These calculated values have been blurred a little, so none is exact

The Ga_Al-V_Al associate in θ-Al2O3 was studied in approximate HSE06 hybrid DFT, where its (1+/0) level's depth below the conduction band minimum equals 6.31 eV.
Within approximate HSE06 hybrid DFT, the Sr_Hf-H_i associate in polar orthorhombic HfO2 [Pca21, No. 29] (remark: the host may rearrange around Sr_Hf–H_i(+2); the host may rearrange around Sr_Hf–H_i(+1)) is found to have a (2+/1+) level's depth below the conduction band minimum of 5.34 eV.
Within approximate HSE06 hybrid DFT, Si vacancy in diamond cubic Si [Fd-3m] is found to have a (1+/0) level's depth below the conduction band minimum of 1.18 eV.
The Be_C-Be_C associate in C [Fd-3m, No. 227] was studied in approximate HSE06 hybrid DFT, where its (1+/0) level's depth below the conduction band minimum equals 5.11 eV.